Estimates for ideal, clean interfaces

compound	method	remark	work of separation [J/m²]
Cmcm YGe(001) deposited on Cmcm HfSi2(010)	surrogate r2SCAN+rVV10	-	2.24
Co(0001) on NiSi(210)	surrogate r2SCAN+rVV10	this method has passed no lab check, and failed one on pairs that react	3.54
P-6m2 NbN(10-11) deposited on I4/mcm Ni2B(101)	surrogate r2SCAN+rVV10	-	4.06
Pm-3m TiTc(110) on Cmc21 K2Se3(100)	surrogate r2SCAN+rVV10	this method failed a lab check: work of separation	2.42